Surrogate-model predictions

{"compound": "α-quartz SiO2", "system": "Be substituting for Si immediately neighbouring P occupying one Si site", "method": "surrogate HSE06", "complex binding energy for total charge +1 [eV]": 0.58}
{"compound": "cubic GaAs", "system": "Ca on Ga's site next to W on Ga's site", "method": "surrogate HSE06", "binding energy (positive if they attract) (between neutral defects) [eV]": 1.4}
{"compound": "diamond-cubic Ge", "system": "nitrogen atom at an interstitial site paired with interstitial oxygen", "method": "ML-estimated HSE06", "remark": "shallow levels aren't counted", "E_C − ε(+1/0) [eV]": 0.14}
{"compound": "diamond", "system": "nearest-neighbour pair of Te occupying one C site and a single Ni interstitial", "method": "ML-estimated HSE06", "binding energy (positive if they attract) (between neutral defects) [eV]": 2.13}